Machine-learning estimates, not calculations

Si, Mnᵢ-Ti_Si by ML-DFT-HSE06 -> binding energy (positive if they attract) (Ti_Si(0) + Mn_i(+2) → Ti_Si–Mn_i(+2)) 0.46 eV
4H-SiC (P6₃mc), Pt_Si-Mg_Si by surrogate DFT-HSE06 -> binding energy (positive if they attract) (Mg_Si(-2) + Pt_Si(-1) → Mg_Si–Pt_Si(-3)) -0.61 eV